Q: What does ML-r²SCAN shifted to the HSE06 gap give for SrHg$_{2}$HfF$_{8}$ (Cc)?
A: The V$_{d}$ is 22.

Q: What does ML-r2SCAN give for Ca$_{2}$NiPdZn (C2/m)?
A: The interband part of Im ε(ω) at a photon energy of 3 eV is 8.

Task: estimate the ML-r2SCAN result for La$_{2}$P (Cmcm).
Answer: spectral reflectance R(λ) at 550 nm 39 %

Q: What does ML-r²SCAN+U give for CaRh2O4 (I41/a)?
A: The in-plane electron effective mass m*$_{ab}$ is 2.1 m_e.

Task: estimate the ML-r2SCAN result for Hf$_{3}$Ti$_{3}$Ga$_{16}$Ge$_{8}$ (C2/m).
Answer: C$_{12}$ 62 GPa

Q: What does ML-r2SCAN give for Mn$_{4}$Ni$_{15}$Co (P4/mmm)?
A: The abs(P(E$_{F}$)) is 37 %.

Task: estimate the ML-HSE06 result for a (001)-oriented BiGaRh$_{2}$S$_{6}$ surface (P2$_{1}$/m) (from the bulk band edges).
Answer: electron affinity χ 3.9 eV

Task: estimate the ML-r2SCAN result for Ba$_{2}$BiVO$_{6}$ (Cmc2$_{1}$).
Answer: max. longitudinal piezo coefficient d 5 pC/N

Q: What does ML-r2SCAN give for Ga$_{3}$AgGeO$_{6}$ (R$\bar{3}$c) (at 300 kelvin)?
A: The phonon frequency at which cumulative κ$_{lat}$ reaches 50% of the total is 53 cm^-1.

Task: estimate the ML-r2SCAN result for Ni2NbGe (P63/mmc).
Answer: predicted E$_{g}$^SOC 0.0 eV

Task: estimate the ML-r²SCAN+rVV10 result for a (1110)-oriented KAl$_{5}$P$_{4}$Te$_{2}$ surface (I$\bar{4}$m2).
Answer: energy of occupied surface states above the valence band maximum 0.18 eV

Q: What does ML-r2SCAN give for Ru$_{2}$Si$_{3}$ (P6$_{3}$/mmc)?
A: The ⟨ω$_{ph}$⟩ is 263 cm^-1.

Q: What does ML-r2SCAN give for ThFe$_{2}$N$_{2}$ (I4/mmm)?
A: The μ$_{0M}$ is 0.00 T.

Q: What does ML-r²SCAN shifted to the HSE06 gap give for KBi$_{2}$CuO$_{6}$ (R3)?
A: The ideal PCE at 0.5 μm absorber thickness (direct transitions only) is 24 %.

Q: What does ML-r2SCAN give for Sc$_{2}$CdIr (P4/mmm)?
A: The spectral position of the reflectivity minimum is 433 nm.

Q: What does ML-r2SCAN give for RbZnGaF$_{6}$ (Imma)?
A: The hole effective mass along the c axis is 7 m_e.